rhombohedral ZrMn₆CuAs₆ in R-3m by ML-DFT-r2SCAN => ΔE_f -0.5 eV atom⁻¹
triclinic La₂Mo₂O₇(TeO₃)₂ in P-1 by ML-DFT-r2SCAN => ΔE_f -2.4 eV atom⁻¹
orthorhombic Nd₃MgMn₈O₁₈ in Cmcm by ML-r2SCAN+U => bulk modulus B_0 160 GPa
amorphous Te-S-P (27 at.% S and 11 at.% P, balance Te) by ML-r2SCAN+rVV10 (remark: a learned potential made the glass) => ΔE_form 0.1 eV atom⁻¹
CaMg₂/diamond (001) Schottky contact by ML-r2SCAN with HSE06 band edges (remark: this method failed a lab check) => barrier height Φ_Bn 4.4 eV
tetragonal RbZn₃As(101) in I4mm by ML-r2SCAN+rVV10 => γ_surf 0.6 J m⁻²
monoclinic Ag₂BNiO₄ in P2/m by ML-DFT-r2SCAN => bulk modulus B_0 153 GPa
orthorhombic Ca₄Y₄Al₃Si₂Se₁₂ in Cmc2₁ by ML-DFT-HSE06 => predicted band-gap energy 0.0 eV
Ta3Zn8Cr3O20 in Cmcm, (021) surface by an ML model of the study of adsorption in HSE06 (starting from r2SCAN's structures) => energy of hydrogen adsorption with the Heyd–Scuseria–Ernzerhof (HSE06) functional -0.4 eV
rhombohedral Mg₂TiMnMoO₈ in R-3 by ML-DFT-HSE06 => ε_∞ 5.0
BaSrGeS4 in P21/m by ML-DFT-r2SCAN (remark: without LO-TO splitting) => highest-frequency Γ mode without LO–TO splitting 420 cm⁻¹
Hf₅Si₃/AlP (110) Schottky contact by ML-DFT-r2SCAN => specific interface energy γ_i 0.8 J m⁻²
Ir (111)/CuAl2-type Mo₂B (101) by ML-r2SCAN+rVV10 (remark: this method failed a lab check) => interfacial cleavage energy 5.3 J m⁻²
CaAu2SiS4 in I222 by ML-r2SCAN and r2SCAN+rVV10 => static dielectric constant κ 13
AuIn₂/α-Ga₂O₃ (11-20) Schottky contact by ML-r2SCAN with HSE06 band edges (remark: this method failed a lab check) => barrier height Φ_Bn 0.7 eV
Ca₅Au₂/AlAs (110) Schottky contact by ML-r2SCAN with HSE06 band edges (remark: this method failed a lab check) => barrier height Φ_Bn 0.6 eV
hexagonal LaCuIn in P-62m by ML-DFT-r2SCAN => bulk resistivity at room temperature 64 μΩ·cm
MnIrAl4 in I41/amd by ML-DFT-r2SCAN => bulk modulus B_0 127 GPa
amorphous aluminum magnesium silicon oxide (Al₀.₇₂Mg₀.₂₁Si₀.₀₇O₁.₄₃) by ML-DFT-r2SCAN (remark: a learned potential made the glass) => energy of formation per atom -3.1 eV atom⁻¹
monoclinic K₂BaUSe₄ in P2/m by ML-r2SCAN+rVV10 => predicted band-gap energy 0.6 eV
monolayer α-In2Se3 (octahedral In down) on VN(100) by ML-r2SCAN+rVV10 => work of adhesion W_adh for rigid separation 0.8 J m⁻²
cubic B₇RhGeO₈ in F-43m, 300 K by ML-DFT-r2SCAN => lattice thermal conductivity κ_pure of isotopically pure material 20 W/(m K)
orthorhombic Cs₂NaInBi₂ in Ibam, 300 K by ML-r2SCAN+rVV10 => lattice thermal conductivity κ_pure of isotopically pure material 1.0 W/(m K)
amorphous Fe-Zr-B (10 at.% Zr and 9 at.% B, balance Fe) by ML-DFT-r2SCAN (remark: a learned potential made the glass) => ΔE_form 0.1 eV atom⁻¹